Estimated by a model fitted to DFT

Within ML-estimated HSE06, the Se_Ge-C_i pair in zinc-blende SiGe (an ordered alloy) is found to have a binding energy for all-neutral constituents of 2.06 eV.
A hydrogen interstitial beside a Cu_Si substitution in α-quartz SiO2 [P3221] was studied in estimated HSE06 (remark: shallow levels aren't counted), where its 0/-1 level relative to the VBM equals 2.26 eV.
Within surrogate HSE06, a boron atom occupying a gallium site paired with substitutional potassium on the gallium sublattice in wurtzite GaN (remark: shallow levels aren't counted) is found to have a 0/-1 level, VBM-referenced of 1.16 eV.
Within estimated HSE06, the Ta_Hf substitutional defect and substitutional Mo on the Hf site on neighbouring sites in monoclinic HfO2 [P21/c] is found to have a binding energy associated with Mo_Hf(+1) + Ta_Hf(+1) → Mo_Hf–Ta_Hf(+2) of -0.16 eV.
The P interstitial in the +3 charge state in HfZrO4 (ordered ferroelectric) was studied in ML-r2SCAN, where its diffusion barrier equals 1.41 eV.
Within estimated r²SCAN, interstitial vanadium diffusion in bixbyite Sc2O3 [Ia-3] (2+ charge state) is found to have a migration barrier of 2.15 eV.
The B_Sn-Se_O pair in rutile SnO2 was studied in ML-HSE06, where its binding energy with the Fermi level at the valence band's top equals 3.44 eV.
Within ML-estimated HSE06, an extra C atom between lattice sites as a nearest neighbour of the N_O substitutional defect in monoclinic ZrO2 is found to have a binding energy (Fermi level at the conduction band's bottom) of -0.26 eV.